Compound & Space group & Case & Functional & Result \\
\hline
MgPO3 & Cmcm & at 300 K & ML-r2SCAN+U & lattice thermal conductivity (c) 13.6 W/(m K) \\
Ti-Pd-In compound Ti3Pd4In & Pmma, #51 & - & ML-r2SCAN & reflectance (633 nm) 51.7 % \\
Ca9P4Pd3Au4 & R3m & - & ML-r2SCAN & longitudinal sound speed 4.04 km/s \\
La-Fe-Rh compound La2FeRh & R3m, #160 & - & ML-r2SCAN+rVV10 & interband ε2 (5 eV) 5.85 \\
lanthanum rhodium germanide LaRh3Ge2 & C2/m, #12 & - & ML-r2SCAN & density 9.4 g/cm³ \\
ZnMoTeO6 & Pbam, #55 & - & ML-r2SCAN+rVV10 and r2SCAN & electron polaron binding 216 meV \\
hafnium zirconium niobium nitride HfZr2NbN4 & P2/m, #10 & - & ML-r2SCAN & interband ε2 (0.75 eV) 47.8 \\
Cr3Ge2Te4 & Cm, #8 & - & ML-r2SCAN & elastic constant (C33) 88 GPa \\